# Properties predicted by machine learning for real and hypothetical materials

Crystal & Method & Schottky barrier height for electrons [eV] \\
\hline
Zr(0001)/KBr(110) & ML-r2SCAN+rVV10 with HSE06 band edges & 1.11 \\
Os(0001)/LiCl(001) & ML-r2SCAN+rVV10 with HSE06 band edges & 4.29 \\
TiN(001)/InTaO₄(010) & ML-r2SCAN+rVV10 with HSE06 band edges & 1.12 \\
Re(0001)/KMgF₃(110) & ML-r2SCAN+rVV10 with HSE06 band edges & 3.45 \\
Pt₃Sn(111)/BeAl₂O₄(101) & ML-r2SCAN+rVV10 with HSE06 band edges & 5.13 \\
TiAl(101)/ThO₂(110) & ML-r2SCAN+rVV10 with HSE06 band edges & 2.01 \\
CuZn(110)/CaMoO₄(112) & ML-r2SCAN+rVV10 with HSE06 band edges & 0.71 \\
Os(0001)/SnO2-ended BaSnO₃(001) & ML-r2SCAN+rVV10 with HSE06 band edges & 0.02 \\
Pd(001)/HfSiO₄(100) & ML-r2SCAN+rVV10 with HSE06 band edges & 3.23 \\
Rh(001)/SrSnO₃(001) & ML-r2SCAN+rVV10 with HSE06 band edges & 0.61 \\
Re(0001)/Sb₂O₃(100) & ML-r2SCAN+rVV10 with HSE06 band edges & 1.18 \\
Pd(111)/CaSnO₃(001) & ML-r2SCAN+rVV10 with HSE06 band edges & 1.25 \\
Sb(0001)/polar orthorhombic hafnia-structured ZrO₂(210) & ML-r2SCAN+rVV10 with HSE06 band edges & 2.46 \\
Sb(0001)/β-gallia-structured Al₂O₃(100) & ML-r2SCAN+rVV10 with HSE06 band edges & 3.10 \\
CoAl(110)/YF₃(001) & ML-r2SCAN+rVV10 with HSE06 band edges & 3.98 \\
Ni(111)/TiO2-ended BaTiO₃(001) & ML-r2SCAN+rVV10 with HSE06 band edges & 0.14 \\
Hf(0001)/PbF₂(110) & ML-r2SCAN+rVV10 with HSE06 band edges & 2.06 \\
TiAl(101)/layered boron nitride-structured BN(0001) & ML-r2SCAN+rVV10 with HSE06 band edges & 3.11 \\
Cu(111) on Al2SiO5(101) (andalusite structure) & ML-r2SCAN+rVV10 with HSE06 band edges & 2.87 \\
Co(0001)/LaScO₃(001) & ML-r2SCAN+rVV10 with HSE06 band edges & 2.25 \\
Pd(111) on B2O3(01−11) (trigonal boria structure) & ML-r2SCAN+rVV10 with HSE06 band edges & 3.77 \\
TiN(001)/Sc₂Si₂O₇(111) & ML-r2SCAN+rVV10 with HSE06 band edges & 1.38 \\
Mg(0001)/PbO(001) & ML-r2SCAN+rVV10 with HSE06 band edges & 0.79 \\
Pb(111)/Li₂O(111) & ML-r2SCAN+rVV10 with HSE06 band edges & 4.98 \\
Ru(0001) on SrO(001) (rock salt structure) & ML-r2SCAN+rVV10 with HSE06 band edges & 2.47 \\
Ta(110) on PbF2(111) (fluorite structure) & ML-r2SCAN+rVV10 with HSE06 band edges & 2.26 \\
Sn(100)/Li₂O(111) & ML-r2SCAN+rVV10 with HSE06 band edges & 5.09 \\
CoAl(110)/Li₂O(110) & ML-r2SCAN+rVV10 with HSE06 band edges & 3.45 \\
Au(001)/SrF₂(111) & ML-r2SCAN+rVV10 with HSE06 band edges & 4.38 \\
Sr(111)/YF₃(010) & ML-r2SCAN+rVV10 with HSE06 band edges & 2.10 \\
CoAl(110)/NaTaO₃(001) & ML-r2SCAN+rVV10 with HSE06 band edges & 0.20 \\
Os(0001) on BeAl2O4(101) (olivine structure) & ML-r2SCAN+rVV10 with HSE06 band edges & 4.80 \\